formula	space group	method	average electron effective mass [m₀]
SrMgSbCl	#166	ML-r²SCAN+rVV10	0.41
SrV₂Ni₂PdF₁₈	#5	ML-r²SCAN+U	27.6
Pb4Sb6S13	C2/m	ML-r²SCAN+rVV10	0.39
C16H20F2RuMnN6O2	P-1	ML-r²SCAN+rVV10	12.5